To the reader: each result here is what a machine-learned model estimates the named functional would give, not a calculation or measurement. Some random noise has been added.

Question: For the Ru(0001)/Pd2Si(11-21) (Fe2P structure) interface with a sheet density of 1.9e14 B atoms per cm² (remark: not checked against measurements), what is the relaxed separation work (lower of the values for leaving the impurity on the film or on the substrate) in ML-estimated r2SCAN? Answer: 3.6 J/m2.
According to ML-estimated r2SCAN+rVV10, the relaxed separation work for a film of Pb(111) on Al-ended 211 MAX-type Ti2AlC(0001) with 5.5 atoms/nm² of H at the interface (remark: this method has passed no lab check, and failed one on pairs that react) equals 1.06 J/m².
The short answer is that the ML-estimated r2SCAN interfacial work of separation for the Na(110)/baddeleyite-type ZrO2(111) junction incorporating 13.2 atoms/nm² of Ti (remark: not checked against measurements) is 1.19 J/m².
The ML-estimated r2SCAN+rVV10 relaxed adhesion energy (work per area to split the interface, minimized over which surface keeps the impurity) for the Ir(111)/YF3(111) (β-YF3 structure) stack with Cl impurities at 1.3e15 cm⁻² between the layers (remark: this method failed a lab check: a work of adhesion's change between two substrates) is about 0.6 J/m².
ML-estimated r2SCAN puts the relaxed work of separation (cost per unit area of detaching the film, with the impurity on the more favourable face) for the Ni(001)/rock salt-type VC(001) junction incorporating 10.4 N atoms per square nanometre (remark: not checked against measurements) at 1.2 J/m².
Estimated relaxed work of adhesion for the Ag(111)-on-ZrO2(001) (tetragonal zirconia structure) interface carrying 7.0 Cl atoms per square nanometre (remark: not checked against measurements) (ML-estimated r2SCAN): 0.01 J/m².
ML-estimated r2SCAN relaxed separation work for TiAl(101) on TaN-ended Ta2N(11-21) (ε-Fe2N structure) with Cl at a coverage of 0.81 ML between them (remark: not checked against measurements): 1.10 J/m².
The ML-estimated r2SCAN+rVV10 result for the impurity-modified work of separation of the interface between Pb(111) and MgF2(110) (rutile structure) containing C at an areal density of 13.3 nm^-2 (remark: this method failed a lab check: a work of adhesion's change between two substrates) is about 0.23 J/m².
Estimated relaxed adhesion energy (work per area to split the interface, minimized over which surface keeps the impurity) for B-ended VB2(0001) (aluminium diboride structure) covered first with 8.6e14 atoms/cm² of O and then with Pb(111) (remark: not checked against measurements) (ML-estimated r2SCAN): 0.6 J/m2.
